However they are worded, all statements below give machine-learned estimates of the named method's results, not calculations or measurements. Some random noise has been added.

The estimated r2SCAN+rVV10 value of the relaxed work of separation (impurity left on the energetically preferred surface) for the Ag(111)/Ta₂O₅(100) (B-type pentoxide type) boundary decorated with 3.7 atoms of S per square nanometre (remark: this method failed a lab check: a work of adhesion's change between two substrates) is about 0.80 J m⁻².
With the estimated r²SCAN functional, the interfacial work of separation for Sn(100) in contact with Ta-terminated Ta₂N(0001) (ε-Fe2N type) across an interface containing 2.5 Cl atoms per square nanometre (remark: not checked against measurements) works out to about 2.0 J m⁻².
Estimated r²SCAN predicts the film-substrate work of separation (including relaxation, with the impurity remaining on the surface where it is more stable) for TiO₂(110) (rutile structure) covered first with S at a coverage of 0.56 ML and then with Ga(010) (remark: not checked against measurements) to be 0.74 J m⁻².
Here the relaxed interfacial work of separation for Au(001)/TaB(101) (CrB type) with 0.56 ML of Mn between film and substrate (remark: not checked against measurements) is given by estimated r²SCAN as about 2.9 J m⁻².
Going by estimated r2SCAN+rVV10, the interfacial work of separation (both surfaces relaxed, impurity retained by the one that binds it more strongly) for the Ru(0001)/BaO-terminated BaZrO₃(001) (cubic perovskite type) interface with Cl at an areal density of 1.9 nm^-2 (remark: this method failed a lab check: a work of adhesion's change between two substrates) should be about 0.36 J m⁻².
For an overlayer of Nb(110) on Ta₂B(101) (CuAl2 type) with Mg at 11.5 atoms per nm² at the buried interface (remark: this method has passed no lab check, and failed one on pairs that react), we find the estimated r2SCAN+rVV10 relaxed film-substrate work of separation to be 2.52 J m⁻².
The estimated r²SCAN value of the work of separation after relaxation for Ir(111) bonded to RuO₂(110) (rutile type) with 11.5 atoms/nm² of S in between (remark: not checked against measurements) is 0.3 J m⁻².
The estimated r²SCAN prediction for the relaxed work of adhesion of a layer of Al(111) on a substrate of AlN(101̄0) (wurtzite type) with 1/4 ML of B sandwiched between them (remark: not checked against measurements) is 2.0 J m⁻².
Estimated r²SCAN predicts the work of separation (relaxed separated slabs minus the joined interface, per unit area, with the impurity on its preferred side) for the interface between Cu(111) and Sc-terminated ScB₂(0001) (aluminium diboride type) containing H at a coverage of 0.43 ML (remark: not checked against measurements) to be 2.00 J m⁻².
Entry for an interface holding 10.1 atoms/nm² of S between Pb(111) and YF₃(111) (β-YF3 type) (remark: not checked against measurements): estimated r²SCAN relaxed work of separation (impurity left on the energetically preferred surface) = 0.44 J m⁻².
Modelling the NiAl(110)-on-WB(112) (α-MoB type) interface carrying Si at 0.70 monolayer coverage (remark: this method has passed no lab check, and failed one on pairs that react) with estimated r2SCAN+rVV10, one finds that the work of separation (relaxed separated slabs minus the joined interface, per unit area, with the impurity on its preferred side) is 2.2 J m⁻².
